# Properties predicted by machine learning for materials that may not exist

| Formula | Space group | Method | High-frequency dielectric constant |
|---|---|---|---|
| TiSbCO5 | Cmce | ML-HSE06, on the structure from r2SCAN+U | 4.27 |